crystal & space group & theory & bulk modulus K [GPa] \\
\hline
Ca$_{2}$AlGe$_{2}$ & C2/m, No. 12 & ML-r2SCAN & 51.5 \\
Ba$_{8}$IrZn$_{2}$ & C2/m, No. 12 & ML-r²SCAN+rVV10 & 11.5 \\